Approximate values from a learned model for known or invented materials (not simulated directly)

Cs₂Tl₂NbP₂I₂ [C2/m] | ML-r²SCAN+rVV10 | G: 8 GPa
ordered SrMg₀.₅Zn₁.₅Ni₂ [P4̄m2] | ML-r2SCAN | G: 28 GPa
LiMgGa3 [R-3m] | ML-r2SCAN | G: 28 GPa
Cs2SrO2 [R3m] | ML-r²SCAN+rVV10 | G: 8 GPa
Y₅Zn [P4/mmm] | ML-r2SCAN | G: 29 GPa
YCrSe₃ [Pnma] | ML-r²SCAN+U+rVV10 | G: 40 GPa
In3(PO4)2 [I-43d] | ML-r²SCAN+U | G: 25 GPa
Sc₂OTe [P4/nmm] | ML-r2SCAN | G: 33 GPa
Hf₂MgInAu₂ [P3] | ML-r2SCAN | G: 45 GPa
BiYNi₄Sn₂ [P3m1] | ML-r2SCAN | G: 48 GPa
Co₃Be₂P₂ [R3m] | ML-r2SCAN | G: 106 GPa
Rh5PdPt6 [Immm] | ML-r2SCAN | G: 101 GPa